Estimates, from a fitted model

Each compound, then its ML-estimated atomic volume [Å³]
Sr3Gd2Zn5O11 is 13.71
RbGdCdSe3 is 29.9
K2TaAgSe4 is 30.6
SrNdFeMgO5 is 12.45
KNaNbSBr5 is 30.7
La4Se3P4 is 24.8
BaAgBO3 is 14.96
Ca3Dy9ZnGa3S22 is 21.1
Sr4B10H7GaO24 is 9.86
CuOsBr is 19.73
K2Pr4O2F9 is 15.82
Pr21Nb7Ru8C12 is 20.4
Ag4Zn3Sb2As8S20 is 22.0
P21/m Na2Fe(SO4)Cl3 is 17.77
La5O2Br9 is 28.4
HoNb6N6 is 11.76